Estimates only: a machine-learned model predicted what each named method would give, and no value below is a calculation or measurement. Some random noise has been added.

If ML-predicted HSE06 is used for W at a site normally held by Ge adjacent to Ta on the Ge sublattice in quartz-type GeO2, the resulting binding energy (cost of moving the two defects far apart, all species neutral) is about 2.4 eV.
For a complex of one Br atom in place of a host Te atom and Ti on the Cd sublattice at nearest-neighbour separation in zinc-blende CdTe, ML-predicted HSE06 gives the defect-pair binding energy (all species neutral, positive for attraction) as about 0.3 eV.
For a system consisting of Te occupying one O site and F on the O sublattice in adjacent positions in the β-Ga2O3 lattice, the ML-predicted HSE06 binding energy (neutral pair relative to its separate neutral parts, positive if bound) is -0.9 eV.
The ML-predicted HSE06 prediction for the association energy (energy released on pairing, with all species neutral) of a single Br atom replacing S immediately neighbouring a single S vacancy in monolayer MoS2 is 1.4 eV.
If you need the defect-defect binding energy for H at an interstitial site directly beside C occupying one Zn site in zinc-blende ZnTe (remark: all defects neutral), ML-predicted HSE06 gives 2.69 eV.
In this work, the pairing energy (isolated neutral defects minus neutral pair, positive if bound) for O at a site normally held by C adjacent to one N atom in an interstitial position in 3C-SiC at the ML-predicted HSE06 level is 3.3 eV.
Question: For SrTiO3 containing La occupying one Ti site and a single Be atom replacing Ti as nearest neighbours, what is the binding energy (drop in energy from two distant neutral defects to one neutral pair) in ML-predicted HSE06? Answer: about 0.1 eV.
Note on the first-neighbour pair formed by an interstitial Zr atom and N substituting for S in bulk 2H-MoS2: neutral complex binding energy with ML-predicted HSE06 is about 2.9 eV.
The ML-predicted HSE06 prediction for the complex binding energy (sum of the two neutral formation energies minus that of the neutral pair) of a single Ta adatom with substitutional C on the Se site as its nearest neighbour in monolayer MoSe2 is about 1.4 eV.
Checked the ML-predicted HSE06 defect-pair binding energy for the Pt_i defect directly beside a single Au interstitial in Al2O3 (R-3c) (remark: all defects neutral) and got about 4.76 eV.
ML-predicted HSE06 puts the neutral-state binding energy for the 1NN complex of S substituting for O with an extra Pd atom between lattice sites in wurtzite ZnO at 0.1 eV.
The ML-predicted HSE06 functional places the pair stabilization energy (energy saved by combining two neutral defects into a neutral complex) for an empty O lattice site directly beside the N interstitial in SrTiO3 at about 5.5 eV.
The ML-predicted HSE06 number for the binding energy (drop in energy from two distant neutral defects to one neutral pair) of an interstitial Ag atom paired with B on the Si sublattice at nearest-neighbour distance in SiC (P63mc) is 4.5 eV.
Within ML-predicted HSE06, the defect-defect binding energy for the vanadium interstitial and one Co atom in an interstitial position side by side in BAs (F-43m) (remark: all defects neutral) comes to about 1.23 eV.
The table lists the ML-predicted HSE06 binding energy (cost of moving the two defects far apart, all species neutral) for Cu2O (Pn-3m) containing an extra Zn atom between lattice sites and the Mo interstitial as nearest neighbours as about 2.15 eV.
In the ML-predicted HSE06 description of an extra Mn atom between lattice sites and one Se atom in place of a host C atom side by side in 4H-SiC, the neutral-pair binding energy is 0.5 eV.
For an interstitial F atom immediately neighbouring the Pt interstitial in zircon, ZrSiO4, we find the ML-predicted HSE06 pair binding energy (neutral charge states, negative if unbound) to be 5.08 eV.
What does ML-predicted HSE06 give for the pair binding strength (energy by which the neutral pair lies below its separate neutral constituents) of substitutional Sb on the Zn site with a vacant Zn site as its nearest neighbour in zinc-blende ZnSe? about 3.5 eV.
